Estimates, from a fitted model

# ML-estimated melting point [K]; ML-estimated volume per atom [Å^3]
Ti$_{0.49}$La$_{0.51}$O$_{1.9009}$: 2000, 12.6
Br3 Se1 Tl2: 590, 33
Ce26 In9 Ru8: 1100, 28
B10 O17 Rb2 Tl2: 920, 13.1
Ge1 Ho1 Pt1: 2000, 18.9
Cu2 N3 O11 Sc3: 1100, 12.3
LiAlBr4: 500, 30
Br5 Ce2: 1000, 32